| Formula | Functional | Remark | Result |
|---|---|---|---|
| InAs0.5Sb0.5/AlSb interface grown on In0.75Ga0.25Sb(001) | ML-HSE06 + spin-orbit coupling | this method failed a lab check | CBO (AlSb relative to InAs0.5Sb0.5) 1.10 eV |
| amorphous Si58Sr39Ni3 oxide | ML-DFT-r2SCAN | a learned potential made the glass | static k value 8.2 |